{"compound": "BaMgO2", "space_group": "R-3m", "system": "(10-17) surface", "method": "ML-r²SCAN", "surface energy γ [J m-2]": 0.28}
{"compound": "(012) MgNiZrO4 surface", "space_group": "Pmma", "method": "ML-r2SCAN+U", "surface energy γ [J m-2]": 1.26}